# Values estimated by a neural network for possibly hypothetical materials

Compound  Symmetry  Case  Functional  Remark  Result
SCrO4  I41md  at 300 K  ML-r2SCAN+U  -  κ_lat without phonon-isotope scattering 12.8 W/m-K
C2/c GdNbO4(010)/P-31m CdAs2O6(10-10) heterojunction  -  -  ML-r2SCAN+rVV10 with HSE06 band edges  4f levels left out  valence band discontinuity ΔEv (positive if higher in GdNbO4) 0.93 eV
amorphous Al43Y21Sc21La15 oxide  -  -  ML-r2SCAN+rVV10  a learned potential made the glass  formation energy E_f -3.58 eV per atom
Cs10 Ge4 Te3  P-42m  -  ML-r2SCAN+rVV10  -  electron effective mass 0.82 m₀
melt-quenched amorphous Si14As50S36  -  -  ML-r2SCAN+D3  a learned potential made the glass  energy of formation -0.18 eV per atom
Al15 Cd9 O32  C2/m  neutral aluminum vacancy (V_{Al}), Al-rich  ML-DFT-r2SCAN  -  defect formation enthalpy ΔHf 10.46 eV
SrHf0.5Ti0.5O3/Ba0.5Sr0.5HfO3 heterojunction, pseudomorphic on SrHf0.75Ti0.25O3(001)  -  -  an ML model of a dielectric-dependent hybrid+SOC  this method failed a lab check  conduction band discontinuity ΔEc (positive if higher in Ba0.5Sr0.5HfO3) 1.08 eV
film of Cr(110) on NiSi2(110)  -  -  ML-r2SCAN+rVV10  this method failed a lab check  interface separation energy 3.90 J m-2
film of AgMg(110) on Ni2Si(101)  -  -  ML-r2SCAN+rVV10  this method failed a lab check  interface separation energy 2.62 J m-2
Ia-3 Gd2O3(110)/P2/c NiWO4(010) heterojunction  -  -  ML-r2SCAN+rVV10 with HSE06 band edges  4f levels left out  valence band discontinuity ΔEv (positive if higher in Gd2O3) 0.30 eV
phosphorus(V) oxide  Pmmn  -  ML-DFT-r2SCAN  without LO-TO splitting  top zone-centre optical mode 1379 cm⁻¹
MnCr2S4  C2/m  (021) surface  ML-r2SCAN+rVV10  -  γ_surf 0.88 J m-2
barium squarate  I4/mcm  chromium-on-carbon substitution (Cr_{C})  ML-DFT-HSE06  further charges may be stable  acceptor ionization energy (1-/0) 2.60 eV
MgZr6Pb4Se16S4  C2/m  -  ML-r2SCAN+rVV10  -  ΔEf -1.20 eV per atom
Al3 Ge1 Mn2 (100) surface  P2_1  -  ML-DFT-r2SCAN  -  γ_surf 1.23 J m-2
Ca2 Cl2 Ge2 O5  Cmcm  -  ML-r2SCAN, quasi-harmonic to first order  -  direction-averaged linear expansion coefficient αL(300 K) computed with the r2SCAN functional 12.0 ×10⁻⁶ K⁻¹